Calculated results with some random noise added

HfZrO4 in Pc, O monovacancy as a nearest neighbour of substitutional Ta on the Hf site, an ordered alloy by approximate HSE06 => transition level above valence band (+3/+1) 3.67 eV
zinc-blende GaAs in F-43m, complex of substitutional C on the As sublattice and a Ga_As substitution by approximate HSE06 => ε(0/-1) referenced to the valence band edge 0.38 eV